Estimated by a model fitted to DFT

crystal, functional, remark, interfacial work of separation [J/m²]
half-Heusler ThNiSn(110) with a rhombohedral CaCN2(11-20) overlayer, surrogate r2SCAN+rVV10, -, 1.42
cubic HoTl(111) with a hexagonal close-packed Os(0001) overlayer, surrogate r2SCAN+rVV10, -, 3.18
Fm-3m Pt(110) on Pnma Pd3B(001), surrogate r2SCAN+rVV10, -, 3.5
rhombohedral BaNiF6(10-10) with a tetragonal NbP(103) overlayer, surrogate r2SCAN+rVV10, this method failed a lab check: work of separation, 1.51
P21/m MoTe2(001) on C2/c Y2SiO5(10-1), surrogate r2SCAN+rVV10, this method failed a lab check: work of separation, 0.33
cubic PrN(100) with a cubic antiperovskite Sr3BiN(100) overlayer, surrogate r2SCAN+rVV10, -, 0.92
tetragonal Pt2Si(100) with a face-centered cubic Au(100) overlayer, surrogate r2SCAN+rVV10, -, 2.74
orthorhombic RbO(001) with a hexagonal SrP(10-10) overlayer, surrogate r2SCAN+rVV10, -, 0.24
triclinic HfZrO4(101) [baddeleyite (-101)] with a hexagonal YCu5(10-10) overlayer, surrogate r2SCAN+rVV10, this method failed a lab check: work of separation, 2.02
cubic SrO(100) with an orthorhombic Zr3AlN(021) overlayer, surrogate r2SCAN+rVV10, this method failed a lab check: work of separation, 1.17
chalcopyrite-type ZnSnSb2(100) with a NaCl-type LiI(100) overlayer, surrogate r2SCAN+rVV10, -, 0.16
Pm-3m TbMg(100) on P6/mmm ThIr5(10-10), surrogate r2SCAN+rVV10, -, 4.14
Nb(110) on Ga2O3(0001) (corundum structure), surrogate r2SCAN+rVV10, this method failed a lab check: a work of adhesion's change between two substrates, 1.94
R-3m RbLaO2(0001) on Fd-3m Ag2MoO4(111), surrogate r2SCAN+rVV10, -, 0.52
Ag(001)–Zr-terminated ZrB2(0001) interface, surrogate r2SCAN+rVV10, "this method has passed no lab check, and failed one on pairs that react", 3.29
F-43m AlSb(110) on Pm-3m KMnF3(100), surrogate r2SCAN+rVV10, -, 0.92
cubic GeTe(100) with a MgCu2-type ScNi2(111) overlayer, surrogate r2SCAN+rVV10, this method failed a lab check: work of separation, 2.39
tetragonal Mo5Si3(110) with a cubic Mo3Ga(110) overlayer, surrogate r2SCAN+rVV10, -, 5.14
R-3m Bi(0001) on P-31c Ti3O(0001), surrogate r2SCAN+rVV10, -, 1.55
cubic GaSb(111)A with a wurtzite CuI(0001)B overlayer, surrogate r2SCAN+rVV10, -, 0.89
I41/amd Sn(110) on R-3m RbLuO2(0001), surrogate r2SCAN+rVV10, this method failed a lab check: work of separation, 0.38
body-centered cubic Li(110) with a hexagonal Zr3Al3C5(0001) overlayer, surrogate r2SCAN+rVV10, -, 2.08
hexagonal Zr(0001) with a cubic SrPd2(111) overlayer, surrogate r2SCAN+rVV10, -, 2.5
A15 Cr3Si(111) with a monoclinic MoO2(10-1) overlayer, surrogate r2SCAN+rVV10, -, 3.12
monoclinic Zn2V2O7(110) with a cubic SrS(100) overlayer, surrogate r2SCAN+rVV10, -, 0.72
I4/m Nb4N5(001) on Fm-3m LaSe(100), surrogate r2SCAN+rVV10, -, 1.64
P63/mmc TlInS2(0001) on Fm-3m BaF2(111), surrogate r2SCAN+rVV10, -, 0.19
hexagonal Nb2GaC(0001) with a body-centered cubic Ta(111) overlayer, surrogate r2SCAN+rVV10, -, 4.41
orthorhombic PtGe2(101) with an orthorhombic Cu2SnTe3(010) overlayer, surrogate r2SCAN+rVV10, -, 0.92
rhombohedral Bi2GeTe4(0001) with a cubic Laves phase LuIr2(100) overlayer, surrogate r2SCAN+rVV10, this method failed a lab check: work of separation, 2.01
orthorhombic Bi2SiO5(100) with a monoclinic Ni3Sn4(100) overlayer, surrogate r2SCAN+rVV10, this method failed a lab check: work of separation, 1.44
trigonal CaMg2Bi2(10-11) with an orthorhombic Ta3S2(010) overlayer, surrogate r2SCAN+rVV10, this method failed a lab check: work of separation, 0.53